Surrogate-model predictions

* VTc (100) (Pm-3m)/ZrSi (111) (Cmcm): ML-estimated r2SCAN+rVV10 work of separation 4.27 J/m²
* Ta2C (0001) (P-3m1)/Pd7Se4 (110) (P2_12_12): ML-estimated r2SCAN+rVV10 work of separation 4.06 J/m²
* LiGa (111) (Fd-3m)/GaP (110) (F-43m): ML-estimated r2SCAN+rVV10 (remark: this method failed a lab check: work of separation) work of separation 1.01 J/m²
* WS2 (0001) (P6_3/mmc)/B6As (01-12) (R-3m): ML-estimated r2SCAN+rVV10 work of separation 0.84 J/m²
* Ti3AlN (111) (Pm-3m)/CuAu3 (110) (Pm-3m): ML-estimated r2SCAN+rVV10 work of separation 3.47 J/m²
* F-43m CdS(110) on I-42d CuGaSe2(101): ML-estimated r2SCAN+rVV10 work of separation 0.54 J/m²
* ZrSi2 (010) (Cmcm)/Bi2Ru2O7 (100) (Fd-3m): ML-estimated r2SCAN+rVV10 work of separation 3.58 J/m²
* P42/mnm MoO2(101) on R-3 MgTiO3(01-12): ML-estimated r2SCAN+rVV10 (remark: this method failed a lab check: work of separation) work of separation 3.07 J/m²